Machine-learning estimates, not calculations

crystal; theory; remark; work of separation [J/m²]
Pnma CoB(210) on Fm-3m CeO2(110); ML-predicted r2SCAN+rVV10; this method failed a lab check: work of separation; 1.8
film of VN(100) [Fm-3m] on Ir2P(100) [Fm-3m]; ML-predicted r2SCAN+rVV10; -; 3.2
film of Pb(100) [Fm-3m] on Cr2O3(0001) [R-3c]; ML-predicted r2SCAN+rVV10; this method failed a lab check: work of separation; 1.2
film of HfW2(111) [Fd-3m] on MgAg(110) [Pm-3m]; ML-predicted r2SCAN+rVV10; -; 3.4
I-43d Bi4Ge3O12(100) on Pbca ZnAs(100); ML-predicted r2SCAN+rVV10; -; 0.9
film of NiWO4(120) [P2/c] on AlInN2(010) [Pmc2_1] [wurtzite (10-10)]; ML-predicted r2SCAN+rVV10; -; 1.4
film of Zr(10-10) [P6_3/mmc] on MgI2(01-11) [P-3m1]; ML-predicted r2SCAN+rVV10; this method failed a lab check: work of separation; 1.2
P41212 TeO2(100) on P-421m BaTe3(100); ML-predicted r2SCAN+rVV10; -; 0.3
film of KNbO3(010) [Amm2] on SiGe(110) [F-43m]; ML-predicted r2SCAN+rVV10; -; 1.6
film of V3B2(201) [P4/mbm] on BaZnF4(010) [Cmc2_1]; ML-predicted r2SCAN+rVV10; this method failed a lab check: work of separation; 0.9
film of Ni2Ge(001) [Pnma] on Ta5Ge3(110) [I4/mcm]; ML-predicted r2SCAN+rVV10; -; 4.5
film of NaI(100) [Fm-3m] on CdCl2(0001) [R-3m]; ML-predicted r2SCAN+rVV10; -; 0.2
film of CuRhO2(10-11) [R-3m] on GaN(110) [F-43m]; ML-predicted r2SCAN+rVV10; -; 2.2
film of Ac(100) [Fm-3m] on LaGa2(10-11) [P6/mmm]; ML-predicted r2SCAN+rVV10; -; 1.8
film of PdGe(011) [Pnma] on Ta2C(01-11) [P-3m1]; ML-predicted r2SCAN+rVV10; -; 2.6
film of TaP(103) [I4_1md] on W2C(111) [Pbcn]; ML-predicted r2SCAN+rVV10; -; 3.3
film of YCuS2(100) [Pnma] on TiO2(100) [P4_2/mnm]; ML-predicted r2SCAN+rVV10; -; 0.8
Pm-3m TmAu(111) on P-3m1 NiTe2(0001); ML-predicted r2SCAN+rVV10; -; 1.9
film of CuAu3(110) [Pm-3m] on Zr5Al3C(10-10) [P6_3/mcm]; ML-predicted r2SCAN+rVV10; -; 3.6
Ir(111) on TaSi2(0001) (C40 structure); ML-predicted r2SCAN+rVV10; this method has passed no lab check, and failed one on pairs that react; 5
film of Xe(110) [Fm-3m] on SnTe(110) [Fm-3m]; ML-predicted r2SCAN+rVV10; -; 0.2
film of Ru(10-11) [P6_3/mmc] on Ta5Ge3(101) [I4/mcm]; ML-predicted r2SCAN+rVV10; -; 5.3
film of WSe2(0001) [P6_3/mmc] on SrBi2Ta2O9(110) [Cmc2_1]; ML-predicted r2SCAN+rVV10; -; 0.3
film of RuO2(110) [P4_2/mnm] on HfPdSn(110) [F-43m]; ML-predicted r2SCAN+rVV10; this method failed a lab check: work of separation; 3.7